Surrogate-model predictions

- ThRh₃(100) [Pm3̄m]/HfRu(100) [Pm3̄m] interface: ML-predicted r2SCAN+rVV10 work of separation W_sep 6.03 J/m²
- PdSb₂(110) [Pa3̄]/Nb₃Au(110) [Pm3̄n] interface: ML-predicted r2SCAN+rVV10 work of separation W_sep 3.38 J/m²
- PtSn₂(111) [Fm3̄m]/La₂O₂Te(103) [I4/mmm] interface: ML-predicted r2SCAN+rVV10 (remark: this method failed a lab check: work of separation) work of separation W_sep 0.72 J/m²
- TbZn(110) [Pm3̄m]/Re(101̄0) [P6₃/mmc] interface: ML-predicted r2SCAN+rVV10 work of separation W_sep 3.73 J/m²
- Fm-3m LaH2(110) on I41/amd YSi2(103): ML-predicted r2SCAN+rVV10 work of separation W_sep 1.32 J/m²
- RbErO₂(0001) [R3̄m]/LaYO₃(100) [Pnma] interface: ML-predicted r2SCAN+rVV10 work of separation W_sep 0.26 J/m²
- TaB(111) [Cmcm]/RuO₂(101) [P4₂/mnm] interface: ML-predicted r2SCAN+rVV10 work of separation W_sep 4.16 J/m²
- Pm-3m SmRh(100) on Immm V3B4(001): ML-predicted r2SCAN+rVV10 work of separation W_sep 4.76 J/m²